These calculated values have been blurred a little, so none is exact.

Evaluating the E(P site, 7th In0.5Ga0.5P atomic layer) − E(main interface site) for Bi_P at the In0.5Al0.5P/In0.5Ga0.5P(001) interface (2D concentration of 1.55×10¹⁴ atoms per cm²) with approximate DFT-r2SCAN gives -0.07 eV.
Note that the approximate DFT-r2SCAN barrier to long-range migration in three dimensions for Ti_i diffusion in 3C-silicon carbide (+4 charge state) is about 3.49 eV.
Within approximate DFT-HSE06, the E_b (neutral pair from neutral constituents, energy cost of separating the pair) for the aluminum vacancy adjacent to zinc incorporated on the aluminum sublattice in aluminum nitride (remark: Zn_Al–v_Al can rearrange into a lower defect; v_Al can rearrange into a lower defect) comes to 0.66 eV.
For the E_F − E_v at the interface of VPt2 on α-Ga2O3(0001) (remark: this method failed its lab check), approximate r²SCAN with HSE06 band edges yields 3.41 eV.
The migration barrier height along [0 0 1] that approximate DFT-r2SCAN assigns to Sn_i diffusion in zircon-type ZrSiO4 (+4 charge state) (remark: In r2SCAN a form with the displaced host atom further from the guest, or the host further rearranged, lies up to 0.6 eV below the lowest compact form) is 0.40 eV.
The E_v(MgS0.1875Se0.8125) - E_v(CdSe0.625Te0.375) for MgS0.1875Se0.8125/CdSe0.625Te0.375 on ZnTe(001), according to approximate HSE06 + SOC, is about -1.36 eV.
Within approximate DFT-r2SCAN, the E_b (S_Ge (q = +2) + O_i (q = 0) ⇌ (S_Ge-O_i) (q = +2), energy cost of separating the pair) for an interstitial oxygen atom adjacent to a substitutional sulfur dopant in germanium comes to 0.36 eV.
With exchange and correlation described by approximate DFT-HSE06, the metastable E_CBM - E(-1/-2) for an interstitial fluorine atom adjacent to barium incorporated on the hafnium sublattice in m-hafnium oxide (remark: Ba_Hf–F_i can rearrange into a lower defect) is 2.91 eV.
As for the oxygen vacancy in zirconium silicate (I4_1/amd), the E(0/-1) - E_VBM with approximate DFT-HSE06 comes out at 6.5 eV.
